Output of a DFT surrogate for materials that may not exist

| Crystal | Space group | Method | Result |
|---|---|---|---|
| NiSi(BO$_3$)$_2$ | R$\bar{3}$ | ML-r²SCAN+U | widest phononic band gap 223 cm-1 |
| Li$_2$SnCl$_6$ | P4$_2$/mnm | ML-r2SCAN | highest zone-center longitudinal optical phonon frequency 371 cm-1 |
| NaAlGeO4 | I-4 | ML-r²SCAN shifted to the HSE06 gap | absorption threshold for vertical transitions at α = 1 μm⁻¹ 6.43 eV |
| RbLiUCl6 | P312 | ML-r²SCAN+U+rVV10 shifted to the HSE06 gap | absorption threshold for vertical transitions at α = 10 μm⁻¹ 5.33 eV |